HfSc4As in C2/c, no. 15 by ML-DFT (r2SCAN) => imaginary dielectric function ε_2 (interband only) at 0.75 eV 39
CsSc3S4 in Cmmm, no. 65 by ML-DFT (r2SCAN) => imaginary dielectric function ε_2 (interband only) at 0.75 eV 8